Estimates for ideal, clean interfaces

ML-r2SCAN+rVV10 run on tetragonal BaNb7O9(001) on top of cubic ScSe(100) finished: ideal work of separation = 1.47 J/m^2
ML-r2SCAN+rVV10 run on Pnma Pd3B(001) on Pm-3m TlCl(110) (remark: this method failed a lab check: work of separation) finished: ideal work of separation = 0.99 J/m^2
ML-r2SCAN+rVV10 run on I-42d CuInS2(110) on F-43m SiGe(110) finished: ideal work of separation = 2 J/m^2
ML-r2SCAN+rVV10 run on cubic TbHg(100) on top of cubic BeSe(110) (remark: this method failed a lab check: work of separation) finished: ideal work of separation = 1.56 J/m^2
ML-r2SCAN+rVV10 run on D8m W5Si3(101) on top of hexagonal Mg(10-10) finished: ideal work of separation = 2.61 J/m^2
ML-r2SCAN+rVV10 run on Ir(001) on WO3(010) (monoclinic tungsten trioxide structure) (remark: this method failed a lab check: a work of adhesion's change between two substrates) finished: ideal work of separation = 0.78 J/m^2
ML-r2SCAN+rVV10 run on film of Cu(001) on Ni2Si(100) (remark: this method has passed no lab check, and failed one on pairs that react) finished: ideal work of separation = 3.24 J/m^2
ML-r2SCAN+rVV10 run on rhombohedral LiPb(10-11) on top of tetragonal HfSiS(001) finished: ideal work of separation = 0.93 J/m^2
ML-r2SCAN+rVV10 run on tetragonal MoO2(100) on top of cubic ZrRh3(111) finished: ideal work of separation = 2.84 J/m^2
ML-r2SCAN+rVV10 run on cubic ZrMo2(111) on top of oP10-CrB4(001) finished: ideal work of separation = 5.5 J/m^2
ML-r2SCAN+rVV10 run on Pca21 HfO2(110) on P63/mmc AgCoO2(0001) finished: ideal work of separation = 1.26 J/m^2
ML-r2SCAN+rVV10 run on cubic SrTiO3(100) on top of cubic HfPdSn(100) finished: ideal work of separation = 1.62 J/m^2
ML-r2SCAN+rVV10 run on R-3m Al4C3(0001) on P63/mmc InGaO3(0001) finished: ideal work of separation = 1.29 J/m^2
ML-r2SCAN+rVV10 run on hexagonal Tc(0001) on top of orthorhombic CuSe2(001) finished: ideal work of separation = 3.27 J/m^2
ML-r2SCAN+rVV10 run on cubic CsF(110) on top of tetragonal BaTiO3(100) finished: ideal work of separation = 0.88 J/m^2
ML-r2SCAN+rVV10 run on P-421c Pd4S(100) on P42/mnm CrO2(100) finished: ideal work of separation = 1.55 J/m^2
ML-r2SCAN+rVV10 run on FeSi-type PdGa(110) on top of tetragonal TiAl3(001) finished: ideal work of separation = 3.27 J/m^2
ML-r2SCAN+rVV10 run on trigonal Sc2C(0001) on top of cubic Rb2Te(111) (remark: this method failed a lab check: work of separation) finished: ideal work of separation = 0.58 J/m^2
ML-r2SCAN+rVV10 run on trigonal HfS2(0001) on top of tetragonal CaHCl(001) finished: ideal work of separation = 0.23 J/m^2
ML-r2SCAN+rVV10 run on β-Co(111) on top of trigonal GeO2(10-10) (remark: this method failed a lab check: work of separation) finished: ideal work of separation = 2.39 J/m^2
ML-r2SCAN+rVV10 run on fcc Cu(111) on top of trigonal SnS2(0001) (remark: this method failed a lab check: work of separation) finished: ideal work of separation = 1.1 J/m^2
ML-r2SCAN+rVV10 run on trigonal CaZn2P2(10-11) on top of orthorhombic SiS2(010) finished: ideal work of separation = 0.26 J/m^2
ML-r2SCAN+rVV10 run on B1 HoN(100) on top of tetragonal BaMoO4(001) finished: ideal work of separation = 0.75 J/m^2
ML-r2SCAN+rVV10 run on P-3m1 La2O3(0001) on R-3m RbTmO2(10-14) finished: ideal work of separation = 0.93 J/m^2
ML-r2SCAN+rVV10 run on orthorhombic RbO(011) on top of monoclinic ScNbO4(110) finished: ideal work of separation = 0.34 J/m^2
ML-r2SCAN+rVV10 run on FeB-type ZrGe(110) on top of tetragonal TiGa3(001) finished: ideal work of separation = 2.47 J/m^2
ML-r2SCAN+rVV10 run on cubic ScAl3(100) on top of cubic RuTe2(100) (remark: this method failed a lab check: work of separation) finished: ideal work of separation = 1.54 J/m^2
ML-r2SCAN+rVV10 run on CsCl-type TiRe(111) on top of cubic Cu3Au(110) finished: ideal work of separation = 4.32 J/m^2
ML-r2SCAN+rVV10 run on Fm-3m PtSn2(111) on R-3m CaGa2As2(10-14) (remark: this method failed a lab check: work of separation) finished: ideal work of separation = 0.89 J/m^2
ML-r2SCAN+rVV10 run on cubic CdTe(110) on top of rhombohedral Ga3PO7(11-20) finished: ideal work of separation = 1.06 J/m^2
ML-r2SCAN+rVV10 run on hexagonal Zn(0001) on top of cubic ScB12(111) finished: ideal work of separation = 2.46 J/m^2
ML-r2SCAN+rVV10 run on ζ-Fe2N-type W2C(010) on top of tetragonal MoSi2(110) finished: ideal work of separation = 4.59 J/m^2